A fitted model's guesses (not simulated directly)

We ran ML-r2SCAN on CaGeTe2 (space group Pm) and found that its electronic part of the relative permittivity at the r²SCAN level is 12.9.
When amorphous SiO2/HfO2 with an oxide layer of 75% Ge and 25% Sm is calculated with ML-r2SCAN (remark: a learned potential made the glass; this method failed a lab check; the HfO2 is largely crystalline), the threshold voltage shift ΔV_th is -0.169 V.
We ran an ML model of the study of adsorption in HSE06 (starting from r2SCAN's structures) on the ScPdAuGa (110) surface (space group #216) and found that its HSE06 adsorption energy of NH₃ is -0.99 eV.
We ran ML-r2SCAN on the (20-1) surface of In5Au6Mg (space group P2/m) and found that its work function is 4.34 eV.
When a-La–Y–O–N (21.7 at.% La, 21.7 at.% Y, 39.6 at.% O and 17 at.% N) is calculated with ML-r2SCAN+rVV10 (remark: a learned potential made the glass), the per-atom formation energy is -2.98 eV atom⁻¹.
We ran ML-r2SCAN on a neutral vacancy on the Te sublattice in CuAu₃Te₄ (space group #12) (at the Te-rich extreme) and found that its formation energy E_f is 0.97 eV.
We ran ML-r2SCAN on ScOF (space group #129) (remark: without LO-TO splitting) and found that its highest-frequency Γ mode without LO–TO splitting is 612 cm⁻¹.
We ran ML-r2SCAN on V6Ge2CS7O2 (space group P-31m) and found that its predicted VBM–CBM gap is 0.00 eV.
We ran ML-r2SCAN+rVV10 on the Sc₃Rh₅B₂ (0001) surface (space group #160) and found that its work function is 3.52 eV.
We ran ML-HSE06 on GeSiS (space group #123) and found that its predicted VBM–CBM gap is 0.00 eV.
We ran ML-r2SCAN with HSE06 band edges on O-site Nb in LaBO₃ (space group #11) (at the allowed chemical potentials that minimize its formation energy) (remark: further charges may be stable) and found that its formation energy (E_F = E_g/2) is 3.27 eV.
We ran ML-r2SCAN+D3 on a-AsSbTeSe (atomic ratio As:Sb:Te:Se = 25:5:59:11) (remark: a learned potential made the glass) and found that its predicted bandgap without tail states is 1.00 eV.